ML estimates for materials that may not exist (not simulated directly)

With ML-DFT-r2SCAN, we obtain for a-SiO2/a-HfO2 (oxide layer: 75% V + 25% Sm) (remark: a learned potential made the glass; this method failed a lab check; the HfO2 is largely crystalline) a threshold shift of -0.259 V.

With ML-DFT-r2SCAN, we obtain for Ca3Se12SrZr4 [Pm, #6] an electronic permittivity of 8.7.

Calculations on Y0.5Bi0.5ScO3/PbHf0.75Ti0.25O3 on Sr0.5Pb0.5ZrO3(001) with an ML model of a dielectric-dependent hybrid + SOC (remark: this method failed a lab check) yield a hole barrier from the first layer into the second of -0.10 eV.

With ML-DFT-r2SCAN, we obtain for a neutral O vacancy in Ca47NiSn16O16 [Fmm2] (O-rich) a defect formation energy of 6.72 eV.